Rough figures, taken from calculations and perturbed at random

Compound	System	Method	Result
α-Al2O3	C on O's site next to N on O's site	approximate HSE06	complex binding energy with E_F at the conduction band's bottom -0.37 eV
cubic BN	single H interstitial and a single B vacancy side by side	approximate HSE06	(+1/0) level measured from the valence band maximum 0.17 eV